Estimates for ideal, clean interfaces

When the TbZn (100) (Pm-3m)/Cu (111) (Fm-3m) interface is calculated with estimated r2SCAN+rVV10, the W_sep is 3.01 J m⁻².

When the CuAlTe2 (110) (I-42d)/GaSb (110) (F-43m) interface is calculated with estimated r2SCAN+rVV10, the W_sep is 1.13 J m⁻².

We ran estimated r2SCAN+rVV10 on the ZrPtGe (100) (Pnma)/W (110) (Im-3m) interface and found that its W_sep is 3.93 J m⁻².

When the BaPd (010) (Cmcm)/BaI2 (001) (Pnma) interface is calculated with estimated r2SCAN+rVV10 (remark: this method failed a lab check: work of separation), the W_sep is 0.45 J m⁻².

We ran estimated r2SCAN+rVV10 on Cu3Au(111) on HfC(001) (rock salt structure) (remark: this method has passed no lab check, and failed one on pairs that react) and found that its W_sep is 2.34 J m⁻².

When the Ti6Ge5 (110) (Ibam)/MgAu (110) (Pm-3m) interface is calculated with estimated r2SCAN+rVV10, the W_sep is 2.22 J m⁻².

When the LaCuOSe (100) (P4/nmm)/ThO2 (110) (Fm-3m) interface is calculated with estimated r2SCAN+rVV10, the W_sep is 1.15 J m⁻².

We ran estimated r2SCAN+rVV10 on La(001) on MoO2(010) (tugarinovite structure) (remark: this method has passed no lab check, and failed one on pairs that react) and found that its W_sep is 2.97 J m⁻².

When the AlSb (110) (F-43m)/SiB3 (100) (Imma) interface is calculated with estimated r2SCAN+rVV10, the W_sep is 2.29 J m⁻².

When the CoSi (110) (P213)/LaP (100) (Fm-3m) interface is calculated with estimated r2SCAN+rVV10 (remark: this method failed a lab check: work of separation), the W_sep is 1.68 J m⁻².

When I4/mmm NbPd3(001) on R-3m SrUO4(01-12) is calculated with estimated r2SCAN+rVV10 (remark: this method failed a lab check: work of separation), the W_sep is 2.51 J m⁻².

When the PrPt2 (110) (Fd-3m)/LaMg3 (110) (Fm-3m) interface is calculated with estimated r2SCAN+rVV10, the W_sep is 2.93 J m⁻².